Estimated by a model fitted to DFT

crystal & case & method & binding energy (positive if they attract) (Al_Hf(-1) + v_Hf(0) → Al_Hf–v_Hf(-1)) [eV] \\
\hline
monoclinic HfO$_{2}$ & vacant Hf site adjacent to substitutional Al on the Hf site & ML-hybrid DFT (HSE06) & 0.77 \\